These notes report only estimates from a machine-learned model of what the named methods would give, not calculations or measurements. Some random noise has been added.

The ML-HSE06 prediction for the incremental interstitial binding energy of the Zn interstitial bound to the vacancy-centred Al2V cluster in α-germanium (remark: all defects neutral) is 3.47 eV.
Question: For the Ti interstitial bound to the dopant-decorated vacancy N4V in diamond-cubic germanium (Fd3̄m) (remark: all defects neutral), what is the interstitial trapping energy in ML-HSE06? Answer: 2.8 eV.
The value we adopt for the ML-HSE06 interstitial detachment energy (cost of moving the added interstitial far from the cluster, all species neutral) of Cu at an interstitial site bound to the SV complex in diamond-cubic Ge (Fd-3m) is about 3.1 eV.
Note that the ML-HSE06 total complex binding energy (summed formation energies of the neutral constituents minus that of the neutral cluster) for a complex of one vacancy and two Mg and two Zn on adjoining lattice sites in silicon is about 6.4 eV.
This section concerns Co at a substitutional site next to B at an interstitial site in silicon, whose binding energy Eb for neutral pair from neutral constituents (energy cost of separating the pair) in ML-HSE06 is about 2.9 eV.
This section concerns the tungsten–silver complex (W_Si–Ag_i) in Si, whose complex binding energy for neutral defects (energy released on pairing) in ML-HSE06 is 2.8 eV.
In the case of an interstitial Al atom paired with a Co dopant on a Ge site in zinc-blende Si0.5Ge0.5 (F-43m, ordered alloy), the E_bind for neutral defects (isolated defects minus complex) from ML-HSE06 is 2.7 eV.
According to ML-HSE06, the pairing energy for neutral defects (energy cost of separating the pair) for the (Li_i + Zr_i) complex in diamond-cubic germanium equals 0.8 eV.
